These calculated values have been blurred a little, so none is exact

| formula | system | functional | E_bind (positive means attraction) for W_Hf^{×} + H_i^{•} ⇌ (W_Hf–H_i)^{•} [eV] |
|---|---|---|---|
| monoclinic hafnium dioxide | H in an interstitial position paired with a W dopant on a Hf site | approximate hybrid DFT (HSE06) | -0.12 |